Estimates, from a fitted model

# ML-estimated heat of formation [eV/atom]; ML-estimated volume per atom [Å^3]
K2PuF6, -3.57 16.07